None of the values below was calculated or measured; each is a machine-learned estimate of what the named method would yield. Some random noise has been added.

The surrogate r²SCAN prediction for the separation energy per unit area (after relaxation, impurity kept on the side that minimizes the energy) of PtCoO2(11-20) (delafossite type) covered first with 4.6e14 atoms/cm² of N and then with Tl(0001) (remark: not checked against measurements) is about 1.2 J m⁻².
For Pt(111) bonded to CaF2(111) (fluorite type) with a sheet density of 9.0e14 B atoms per cm² in between (remark: not checked against measurements), the relaxed film-substrate work of separation expected from surrogate r²SCAN is 0.73 J m⁻².
[surrogate r²SCAN] The segregation energy (dopant energy at the best interface site minus that inside the semiconductor) for a single N atom replacing Si at the interface that Si(001) forms with a-AlO1.29N0.14 (remark: an idealized interface; a learned potential made the glass) is -1.43 eV.
Note that the surrogate HSE association energy (neutral pair from neutral constituents, positive means attraction) for H on P's site next to interstitial Ru in zinc-blende GaP (F-43m) is 2.7 eV.
The binding energy (positive if they attract) (between neutral defects) obtained with surrogate HSE for the aluminum–hafnium complex (Al_{i}–Hf_{i}) in c-boron nitride is 0.8 eV.
Turning to a Fe_Si-Ag_i pair in zinc-blende SiGe (compositionally ordered alloy), the surrogate HSE binding energy (isolated defects minus complex) for neutral pair from neutral constituents amounts to about 2.1 eV.
For a tantalum–hydrogen defect pair (Ta_{In}–H_{i}) in Ga1 In1 O4 Zn1 (P2/m, an ordered alloy), the surrogate HSE binding energy (positive if they attract) (between neutral defects) is about 0.07 eV.
Next is interstitial F at the interface that Si(001) forms with Ni3Ge (Cu3Au type) (remark: an idealized interface), where surrogate r²SCAN puts the segregation energy (best interface site versus semiconductor bulk, negative values favour pile-up) at -1.83 eV.
Within the surrogate HSE approximation, the binding energy Eb (neutral pair from neutral constituents, > 0 is attractive) for La-site Ge neighboring a La monovacancy in hexagonal La2O3 takes the value 4.16 eV.
Next is the Zr3Si2 (U3Si2 type)/Ge(110) interface with S at an interstitial site (remark: an idealized interface), where surrogate r²SCAN puts the best-site segregation energy at -1.9 eV.
If you need the E_bind for neutral pair from neutral constituents (> 0 is attractive) for a bromine–hydrogen defect pair (Br_Si–H_Si) in diamond cubic Si, surrogate HSE gives about 3.6 eV.
